Output of a DFT surrogate for real and hypothetical materials

Calculations on monolayer α-In2Se3 (octahedral In down) on TaSe2 with ML-r2SCAN+rVV10 with HSE06 band edges (remark: this method failed a lab check) yield an electron Schottky barrier of 0.25 eV.
With ML-r2SCAN+rVV10, we obtain for the Ba (110)–Mo-terminated SrMoO3 (001) (cubic perovskite type) interface (remark: this method failed a lab check) a W_sep of 2.10 J/m2.
Calculations on ScIn3 on Ga2AsP(001) with ML-r2SCAN meta-GGA yield a γ_int of 0.28 J/m2.
With ML-r2SCAN with HSE06 band edges, we obtain for a substitutional calcium impurity at the lanthanum site (Ca_La) in LaSi3N5 (space group No. 6) (remark: further charges may be stable) an acceptor ionization energy (0/−) of 0.84 eV.
Calculations on LaY3Si4Ag4Te16 (space group No. 74) with ML-r2SCAN meta-GGA (remark: without LO-TO splitting) yield an ω_max(Γ) of 367 cm-1.
Calculations on amorphous As20Te32Ge48 with ML-r2SCAN+D3 (remark: a learned potential made the glass) yield a predicted electronic gap not counting tail states of 1.04 eV.
With ML-RPBE, we obtain for the (110) surface of ZrAuZn2 (space group Cmcm) a N adsorption energy (RPBE) of -0.82 eV.
Calculations on Pnma SrCO3(101) on Cmc21 Si2N2O(110) with ML-r2SCAN+rVV10 with HSE06 band edges yield a VBO (film relative to the substrate) of -1.07 eV.
Calculations on Ge28Si17Te55 glass with an ML model of a learned potential yield a dens. of 4.81 g/cc.
With an ML model of a learned potential, we obtain for Ge23Si27Te50 glass a dens. of 4.56 g/cc.
With ML-r2SCAN+D4, we obtain for Th3Si2Se11 (space group C2) a predicted VBM–CBM gap of 1.16 eV.
With ML-RPBE, we obtain for the (110) surface of CrFe6Ge (space group P4/mmm) an O adsorption energy (RPBE) of -0.92 eV.